# Estimates from a network trained on simulations (not calculations)

## As3K4O16PSr4 (space group C2/c)
ML-DFT-r2SCAN results
r2SCAN band gap before spin-orbit correction: 4.57 eV

## CoGa6La2Pd (space group R-3m)
ML-DFT-r2SCAN results
absorptive part of the interband relative permittivity at 1.25 eV: 32.6

## Ga2Se5Ta3 (space group I213)
ML-DFT-r2SCAN results
volume-normalised absorption cross-section of a small spherical particle in water over 700–1350 nm: 3.97 μm²/μm³

## InNi3Sc8Si3 (space group Pbam)
ML-DFT-r2SCAN results
44 component of the elastic stiffness tensor in Voigt notation: 57.2 GPa

## F6KNaPb (space group P-31c)
ML-r2SCAN shifted to the HSE06 gap results
refractive index along the c axis at 589 nm: 1.43

## CrGe4Ru5 (space group P4/mmm)
ML-DFT-r2SCAN results
spectral reflectance R(λ) at 450 nm: 51.2 %

## C16H20Mo6N6O22Sn (space group P-1)
ML-r2SCAN+rVV10 results
Young's modulus: 34.9 GPa

## Ta2C(0001) (P-3m1)/ZnFe2O4(111) (Fd-3m)
ML-r2SCAN+rVV10 results
shortest nearest-neighbor distance across the interface: 2.02 Å